Predictions of a model fitted to DFT for materials that may not exist (not first-principles results)

| Crystal | Space group | System | Theory | Frequency below which phonons contribute 50% of κL [cm^-1] |
|---|---|---|---|---|
| ordered BaS0.8Se0.2 | Immm | at T = 300 K | ML-r2SCAN+rVV10 | 38.3 |